Learned estimates of DFT results for possibly hypothetical materials (not simulated directly).

## C10H8Br2CdN2 (space group Pban, orthorhombic), (201) slab
ML-RPBE results
Ead of H using RPBE: 0.63 eV

## Cr3Mo3Te8 (space group R3, rhombohedral)
ML-DFT (r2SCAN) results
shear modulus μ: 25.4 GPa

## Al0.625Ga0.375As0.125P0.875–InP heterointerface, pseudomorphic on GaAs(001)
ML-HSE06 with spin–orbit coupling results
remark: this method failed a lab check
valence band offset Ev(first layer) − Ev(second layer): -0.30 eV

## glassy silicon strontium yttrium oxynitride (Sr/(Si+Sr+Y) = 0.33, Y/(Si+Sr+Y) = 0.09, N/(N+O) = 0.5)
ML-r2SCAN+rVV10 results
remark: a learned potential made the glass
Young's modulus: 100 GPa

## double perovskite Sr2MnUO6, (011) slab, from the bulk band edges
ML-DFT (r2SCAN) results
ionization potential (IP): 3.42 eV

## P21/c MoO2(10-1) on Fm-3m Mg2Si(111)
ML-r2SCAN+rVV10 with HSE06 band edges results
remark: this method failed a lab check
electron Schottky barrier: 0.48 eV

## Hf3SiO8 (space group I-42m), interstitial Hf
ML-r2SCAN with HSE06 band edges results
remark: further charges may be stable
charge-state transition level (+1/0) referenced to the VBM: 5.24 eV

## MgCaCu2Ge2 (space group P-3m1, trigonal)
ML-DFT (r2SCAN) results
plasma energy: 5.31 eV

## glassy Se0.63Ge0.23La0.14
ML-r2SCAN+rVV10 results
remark: a learned potential made the glass
Young's modulus: 23.8 GPa

## MgCd3S4 (space group Pmn21, orthorhombic), temperature: 300
ML-r2SCAN+rVV10 results
r2SCAN-BTE orientationally averaged lattice thermal conductivity at 300 K in the isotopically pure limit: 6.2 W m-1 K-1

## melt-quenched amorphous Zr0.58Ti0.37Hf0.05
ML-DFT (r2SCAN) results
remark: a learned potential made the glass
mass per unit volume: 6.28 g/cc

## monolayer PtS2 on As(0001)
ML-r2SCAN+rVV10 results
unrelaxed work of separation W_sep: 0.28 J/m2